| Crystal | Functional | Remark | Valence band offset (LaAl0.5Sc0.5O3 relative to NaSbO3) [eV] |
|---|---|---|---|
| LaAl0.5Sc0.5O3/NaSbO3 heterojunction on Ba0.5Pb0.5TiO3(001) | an ML model of a dielectric-dependent hybrid + spin-orbit coupling | this method failed a lab check | 0.6 |